## non-crystalline AlLaYOx (Al:La:Y = 41:31:28)
ML-r²SCAN results
remark: a learned potential made the glass
static dielectric constant: 16.8

## Al [Fm-3m], dilute Co solute
ML-r²SCAN results
heat of solution from its element: -0.71 eV